Within ML-DFT (r2SCAN), Ba2Rh3PdNb4 [P-4m2, No. 115] is found to have an interband ε2 (1 eV) of 32. Within ML-DFT (r2SCAN), Ba3Ag33Pd2Pt [C2/m, No. 12] is found to have a formation energy with spin-orbit coupling of -0.1 eV/atom. Nd3Nb3Al2Au [P2/c, No. 13] was studied in ML-DFT (r2SCAN), where its elastic constant (C44) equals 40 GPa. Zn2SiO4 (zinc orthosilicate) [Pnma, No. 62] was studied in ML-r2SCAN+U, where its vibrational free energy (1000 K) equals -186 meV/atom.